Approximate values from a learned model (not calculations):

formula, functional, remark, n-SBH [eV]
TaB2(10-12) [P6/mmm]/Th3N4(0001) [R-3m], ML-r²SCAN+rVV10 with HSE06 band edges, this method failed a lab check, 0.64
Au(100) [Fm-3m]/RbGeF3(11-20) [R3m], ML-r²SCAN+rVV10 with HSE06 band edges, this method failed a lab check, 2.55
"ScAl3(110) [Pm-3m]/BAs(110) [F-43m], fit 3", ML-r²SCAN+rVV10 with HSE06 band edges, this method failed a lab check, 1.39
Pmmn Ag3Sn(001) on P-31m SrSb2O6(11-20), ML-r²SCAN+rVV10 with HSE06 band edges, this method failed a lab check, 1.37
"YSi2(10-10) [P6/mmm]/Ba3As2O8(0001) [R-3m], fit 2", ML-r²SCAN+rVV10 with HSE06 band edges, this method failed a lab check, 3.10
NbSe3(001) [P21/m]/RbCl(100) [Fm-3m], ML-r²SCAN+rVV10 with HSE06 band edges, this method failed a lab check, 3.96
"NbB(010) [Cmcm]/AlP(111)B [F-43m], fit 2", ML-r²SCAN+rVV10 with HSE06 band edges, this method failed a lab check, 0.70
Nb(110) [Im-3m]/Pd3P2S8(0001) [P-3m1], ML-r²SCAN+rVV10 with HSE06 band edges, this method failed a lab check, 1.09
P42/mnm IrO2(100) on P63/mmc MoSe2(0001), ML-r²SCAN+rVV10 with HSE06 band edges, this method failed a lab check, 1.17
Fm-3m Ni(100) on P4/nmm Bi2OS2(001), ML-r²SCAN+rVV10 with HSE06 band edges, this method failed a lab check, -0.38
"I41md NbP(001) on R-3m NaHoS2(10-14), fit 3", ML-r²SCAN+rVV10 with HSE06 band edges, this method failed a lab check; 4f levels left out, 0.52
BaAg2(011) [Imma]/NiSi3P4(102) [I-42m], ML-r²SCAN+rVV10 with HSE06 band edges, this method failed a lab check, 0.57
HfTe3(001) [P21/m]/Ag2BaGeS4(100) [I-42m], ML-r²SCAN+rVV10 with HSE06 band edges, this method failed a lab check, 1.22
Os(0001) [P63/mmc]/Sr4P2O(001) [I4/mmm], ML-r²SCAN+rVV10 with HSE06 band edges, this method failed a lab check, 0.13
W(110) [Im-3m]/CaCl2(010) [Pnnm], ML-r²SCAN+rVV10 with HSE06 band edges, this method failed a lab check, 2.84
Ti2O(01-11) [P-3m1]/LiI(110) [Fm-3m], ML-r²SCAN+rVV10 with HSE06 band edges, this method failed a lab check, 1.61
Ta2GaC(0001) [P63/mmc]/BeS(110) [F-43m], ML-r²SCAN+rVV10 with HSE06 band edges, this method failed a lab check, 1.13
TiIr3(100) [Pm-3m]/Li2Te(111) [Fm-3m], ML-r²SCAN+rVV10 with HSE06 band edges, this method failed a lab check, 0.95
YSi2(10-10) [P6/mmm]/InAs(110) [F-43m], ML-r²SCAN+rVV10 with HSE06 band edges, this method failed a lab check, -0.39
LaCuO3(01-12) [R-3c]/Ge2ON2(110) [Cmc21], ML-r²SCAN+rVV10 with HSE06 band edges, this method failed a lab check, 2.56
"Im-3m Fe(110) on Fm-3m CaS(100), fit 2", ML-r²SCAN+rVV10 with HSE06 band edges, this method failed a lab check, 0.57
MoP(10-10) [P-6m2]/NiSi3P4(102) [I-42m], ML-r²SCAN+rVV10 with HSE06 band edges, this method failed a lab check, 0.43
P-6m2 WN(10-10) on Fm-3m BaO(100), ML-r²SCAN+rVV10 with HSE06 band edges, this method failed a lab check, 2.04
In(110) [I4/mmm]/ZnRh2O4(100) [Fd-3m], ML-r²SCAN+rVV10 with HSE06 band edges, this method failed a lab check, 1.48
Al(111) [Fm-3m]/InGaN2(010) [Pmc21] [wurtzite (10-10)], ML-r²SCAN+rVV10 with HSE06 band edges, this method failed a lab check, -0.11
Fm-3m PrH2(110) on R-3c Ga2O3(01-12), ML-r²SCAN+rVV10 with HSE06 band edges, this method failed a lab check; 4f levels left out, 0.41
TaN(10-11) [P-6m2]/BaCl2(001) [Pnma], ML-r²SCAN+rVV10 with HSE06 band edges, this method failed a lab check, 1.00
Ni2Si(101) [Pnma]/SnO(001) [P4/nmm], ML-r²SCAN+rVV10 with HSE06 band edges, this method failed a lab check, -0.15
Cr(110) [Im-3m]/K2HgO2(110) [I4/mmm], ML-r²SCAN+rVV10 with HSE06 band edges, this method failed a lab check, 0.55
Fm-3m Pt(111) on I4/mmm Ba3In2O6(001), ML-r²SCAN+rVV10 with HSE06 band edges, this method failed a lab check, 0.21
Cmcm ScSi(010) on R-3c Fe2O3(10-11), ML-r²SCAN+rVV10 with HSE06 band edges, this method failed a lab check, 1.20
YSi2(001) [I41/amd]/GeSb2Te4(0001) [R-3m], ML-r²SCAN+rVV10 with HSE06 band edges, this method failed a lab check, 0.00